Throughout this document, values are a machine-learned model's estimates of what the named functional would produce, not calculations or measurements. Some random noise has been added.

The surrogate r2SCAN segregation energy per atom (most stable interface position minus a position inside the semiconductor) for a single Zn interstitial at the interface that SiGe(001) forms with Ti5Si3 (remark: an idealized interface) is -1.9 eV.
The binding energy (energy released when two neutral defects form a neutral pair) for a defect pair in CdTe (F-43m) with an extra Li atom between lattice sites next to the Zn_i defect, according to surrogate HSE06, is 0.97 eV.
Going by surrogate HSE06, the attachment energy (one extra neutral interstitial joining a neutral cluster, positive if bound) for interstitial B trapped by a single Mg4V defect in silicon should be 4.1 eV.
System: the Re(0001)/wurtzite-type AlN(11-20) junction incorporating 5.0 atoms of C per square nanometre (remark: this method failed its lab check); functional: surrogate r2SCAN+rVV10; relaxed work of separation: 2.32 J/m2.
